Surrogate-model predictions

When La on Hf's site next to interstitial F in monoclinic HfO2 in P21/c is calculated with ML-estimated HSE, the binding energy (positive if they attract) (La_Hf(-1) + F_i(-1) → La_Hf–F_i(-2)) is 0.43 eV.

We ran surrogate HSE on I_O–As_Si in low quartz (SiO₂) (remark: shallow levels aren't counted) and found that its transition level above valence band (+1/0) is 3.01 eV.